Machine-learning estimates, not calculations

hexagonal Mo₂GaC(0001)/cubic SrF₂(111) | surrogate r2SCAN+rVV10 (remark: this method failed a lab check: work of separation) | ideal work of separation (W_sep) 0.7 J/m2
P63/mcm Nb5N6(0001) on P63/mmc Co(0001) | surrogate r2SCAN+rVV10 | ideal work of separation (W_sep) 2.7 J/m2
hexagonal Cd(0001)/cubic LaZn(111) | surrogate r2SCAN+rVV10 | ideal work of separation (W_sep) 1.63 J/m2
trigonal BaMg₂As₂(0001)/cubic NaCl(110) | surrogate r2SCAN+rVV10 | ideal work of separation (W_sep) 0.47 J/m2
monoclinic TiO(20-1)/rhombohedral KHoS₂(10-14) | surrogate r2SCAN+rVV10 (remark: this method failed a lab check: work of separation) | ideal work of separation (W_sep) 1.23 J/m2
rhombohedral ZnPtF₆(01-12)/TiO₂(110) (P4₂/mnm) | surrogate r2SCAN+rVV10 | ideal work of separation (W_sep) 0.31 J/m2
rhombohedral Sb₂Te₃(0001)/trigonal Er₂O₂Se(0001) | surrogate r2SCAN+rVV10 | ideal work of separation (W_sep) 0.3 J/m2
Pm-3m SrTl(110) on Pm-3m TiRu(100) | surrogate r2SCAN+rVV10 | ideal work of separation (W_sep) 2.54 J/m2